Machine-learning estimates for real and hypothetical materials (not first-principles results)

formula & symmetry & functional & birefringence \\
\hline
Ba₃(TbO₃)As & P6₃/mmc, No. 194 & ML-HSE06 & 0.082 \\
CdC₂O₂N₂ & R3c, No. 161 & ML-HSE06 & 0.335 \\
Gd7Ti2Bi7O24 & Pnma & ML-r²SCAN & 0.062 \\
barium calcium oxide Ba₅CaO₆ & C2/m, No. 12 & ML-r²SCAN & 0.003 \\
strontium yttrium aluminum telluride Sr₂YAlTe₅ & Cmc2₁, No. 36 & ML-r²SCAN & 0.109 \\
Hg₂GeSiP₄ & I4̄, No. 82 & ML-r²SCAN & 0.044 \\
C₂H₂N₄Pb & P2₁2₁2₁, No. 19 & ML-r2SCAN and r2SCAN+rVV10 & 0.252 \\
zinc aluminum molybdenum oxide Zn₂AlMoO₆ & P2₁/c, No. 14 & ML-HSE06 & 0.096 \\